Approximate values from a learned model (not calculations):

[ML-r2SCAN+rVV10 with HSE06 band edges] CaAgSbTe3 (P21/m), Sn on Sb's site (remark: further charges may be stable): charge-state transition level (0/1-) referenced to the VBM = 0.02 eV
[ML-HSE06] rhombohedral ordered Mg0.5Hg0.5S (R3m), vacancy on the mercury sublattice (V(Hg)) (remark: further charges may be stable): charge-state transition level (0/1-) referenced to the VBM = 0.86 eV
[ML-r2SCAN+rVV10 with HSE06 band edges] WS2 (P63/mmc), P on S's site (remark: further charges may be stable): charge-state transition level (0/1-) referenced to the VBM = 0.07 eV
[ML-r2SCAN+rVV10 with HSE06 band edges] orthorhombic CuC2N3 (copper(I) dicyanamide) (Cmcm), cobalt dopant on a copper site (Co(Cu)) (remark: further charges may be stable): charge-state transition level (0/1-) referenced to the VBM = 3.32 eV
[ML-r2SCAN+rVV10 with HSE06 band edges] Sr3AlSb3 (Cmce), Hf on Sr's site (remark: further charges may be stable): charge-state transition level (0/1-) referenced to the VBM = 1.17 eV
[ML-r2SCAN with HSE06 band edges] Ca3Al2N4 (C2/c), interstitial N (remark: further charges may be stable): charge-state transition level (0/1-) referenced to the VBM = 1.78 eV
[ML-HSE06] AgGaSiS4 (I-4), Mo on Ga's site (remark: further charges may be stable): charge-state transition level (0/1-) referenced to the VBM = 2.62 eV
[ML-r2SCAN with HSE06 band edges] hexagonal La3CuGeS7 (P6_3), arsenic dopant on a germanium site (As(Ge)) (remark: further charges may be stable): charge-state transition level (0/1-) referenced to the VBM = 1.82 eV